Output of a DFT surrogate for known or invented materials (not calculations):

Task: estimate the ML-r2SCAN+rVV10 result for 1L BiOBr supported on CuZn(110).
Answer: Wad (unrelaxed) 0.31 J/m^2

Q: What does ML-r2SCAN+rVV10 give for monolayer MoTe2 on NiSi2(110)?
A: The Wad (unrelaxed) is 0.40 J/m^2.

Q: What does ML-r2SCAN+rVV10 give for monolayer HfSe2 on Ir(111)?
A: The Wad (unrelaxed) is 1.15 J/m^2.

Task: estimate the ML-r2SCAN+rVV10 result for 1L SnS₂ supported on Cr(100).
Answer: Wad (unrelaxed) 8.19 J/m^2

Q: What does ML-r2SCAN+rVV10 give for 1L PdSe₂ supported on ZrN(100)?
A: The Wad (unrelaxed) is 3.03 J/m^2.

Task: estimate the ML-r2SCAN+rVV10 result for monolayer WSe2 on Ti2CCl2.
Answer: Wad (unrelaxed) 0.29 J/m^2

Q: What does ML-r2SCAN+rVV10 give for 1L PdS₂ supported on VS₂?
A: The Wad (unrelaxed) is 0.31 J/m^2.

Q: What does ML-r2SCAN+rVV10 give for 1L PtTe₂ supported on CuZn(110)?
A: The Wad (unrelaxed) is 0.96 J/m^2.

Task: estimate the ML-r2SCAN+rVV10 result for 1L TiS₃ supported on TaN(100).
Answer: Wad (unrelaxed) 3.84 J/m^2

Task: estimate the ML-r2SCAN+rVV10 result for 1L ZrS₂ supported on HfTe₂.
Answer: Wad (unrelaxed) 0.23 J/m^2

Q: What does ML-r2SCAN+rVV10 give for 1L BiOCl supported on graphite?
A: The Wad (unrelaxed) is 0.25 J/m^2.

Task: estimate the ML-r2SCAN+rVV10 result for 1L GeS supported on CoSi₂(110).
Answer: Wad (unrelaxed) 1.81 J/m^2

Q: What does ML-r2SCAN+rVV10 give for 1L WSSe (S side down) supported on NbSe₂?
A: The Wad (unrelaxed) is 0.30 J/m^2.

Task: estimate the ML-r2SCAN+rVV10 result for 1L BiOI supported on TiC(100).
Answer: Wad (unrelaxed) 0.33 J/m^2

Q: What does ML-r2SCAN+rVV10 give for 1L arsenene supported on Pd(111)?
A: The Wad (unrelaxed) is 2.00 J/m^2.

Q: What does ML-r2SCAN+rVV10 give for 1L TiS₃ supported on Pd(110)?
A: The Wad (unrelaxed) is 1.84 J/m^2.